Estimated by a model fitted to DFT

An extra, interstitial Ni atom beside a Ni_i interstitial in fluorite CaF2 was studied in surrogate HSE06, where its binding energy for E_F pinned at the conduction band's bottom equals 0.17 eV.
Within ML-estimated HSE06, Fe substituting for Cd immediately neighbouring substitutional Mn on the Cd site in zinc-blende CdTe (F-43m) is found to have an equilibrium binding energy at mid-gap of 0.15 eV.
Diffusing Cd interstitials with charge 0 in orthorhombic YF3 was studied in ML-estimated r2SCAN, where its migration enthalpy equals 0.64 eV.
Se in interstitial configuration, q = +2 in SiO2 (P3221) (α-quartz) was studied in ML-r2SCAN, where its long-range migration barrier equals 0.56 eV.
N on O's site next to N on O's site in hexagonal La2O3 (P-3m1) was studied in ML-estimated HSE06, where its complex binding energy, N_O(0) + N_O(+2) → N_O–N_O(+2) equals 2.2 eV.
Within estimated r2SCAN, C migration by the interstitial mechanism in Ga2O3 (C2/m) (β-phase, charge +2) is found to have a migration enthalpy of 1.28 eV.
Bi on Si's site next to Cl on Si's site in 3C-SiC (F-43m) was studied in surrogate HSE06, where its energy gain upon Bi_Si(+1) + Cl_Si(0) → Bi_Si–Cl_Si(+1) equals 0.5 eV.
One Ag atom in place of a host In atom next to the Be_In substitutional defect in bixbyite In2O3 was studied in estimated HSE06, where its binding energy of the 0 complex equals 1.08 eV.
A single Sc atom replacing Mg adjacent to Y substituting for Mg in MgO (Fm-3m) was studied in estimated HSE06 (remark: shallow levels aren't counted), where its +2/+1 level relative to the VBM equals 5.63 eV.
The Be_Al-Sb_Al pair in zinc-blende AlAs was studied in ML-HSE06, where its Fermi-level-dependent binding energy at the valence band's top equals 0.72 eV.
The C_Ga-S_As complex in zinc-blende GaAs was studied in ML-estimated HSE06 (remark: shallow levels aren't counted), where its +2/0 level below the conduction band minimum equals 0.8 eV.
Ti in place of one Si atom beside Sc substituting for Si in HfSiO4 (I41/amd) was studied in estimated HSE06 (remark: shallow levels aren't counted), where its transition level above valence band (0/-1) equals 0.86 eV.